Estimates for ideal, clean interfaces

{"compound": "hexagonal Nb2GaC(0001) on a B2 YbIn(100) substrate", "method": "estimated r2SCAN+rVV10", "work of separation [J/m^2]": 3.36}
{"compound": "cubic CoSi(111) on an orthorhombic RuAs2(010) substrate", "method": "estimated r2SCAN+rVV10", "remark": "this method failed a lab check: work of separation", "work of separation [J/m^2]": 3.04}
{"compound": "hexagonal Zr(10-10) on a B2 HoHg(110) substrate", "method": "estimated r2SCAN+rVV10", "work of separation [J/m^2]": 2.67}
{"compound": "cubic Na2S(110) on a trigonal BaSb2O6(10-11) substrate", "method": "estimated r2SCAN+rVV10", "work of separation [J/m^2]": 0.78}